Machine-learning estimates, not calculations

crystal; symmetry; system; method; result
α-SnO; P4/nmm; Si substituting for Sn with one K atom in place of a host Sn atom as its nearest neighbour; ML-predicted HSE06; association energy for K_Sn(-1) + Si_Sn(0) → K_Sn–Si_Sn(-1) 0.32 eV
bulk 2H-MoS2; -; Cu on Mo's site next to Re on Mo's site; ML-estimated HSE06; binding energy (positive if they attract) (between neutral defects) 1.27 eV
Si-I; -; Cr_i-Si_i complex; ML-estimated HSE06; defect-pair binding energy for Cr_i(+1) + Si_i(+1) → Cr_i–Si_i(+2) 1.01 eV
sinoite (Si2N2O); -; Ga at a N site paired with Mn replacing a Si atom; surrogate HSE06; fixed-charge binding energy (q = 0) 1.83 eV
4H-SiC; -; Al on C's site next to Ge on Si's site; ML-predicted HSE06; complex binding energy, Al_C(-1) + Ge_Si(0) → Al_C–Ge_Si(-1) -0.02 eV
SiGe, ordered as zinc blende (the real alloy is random); -; complex of a manganese interstitial and interstitial sodium; surrogate HSE06; binding energy of the complex formed via Mn_i(0) + Na_i(+1) + e⁻ → Mn_i–Na_i(0) 0.3 eV
monoclinic Ga2O3; -; Mn atom occupying a Ga site next to interstitial Be; ML-HSE06; binding energy of the pair in charge state +2 0.17 eV
alpha-Al2O3; R-3c; complex of selenium at an oxygen site and a Ni_i interstitial; ML-estimated HSE06; binding energy (attraction positive) for Se_O(0) + Ni_i(+2) → Se_O–Ni_i(+2) 0.65 eV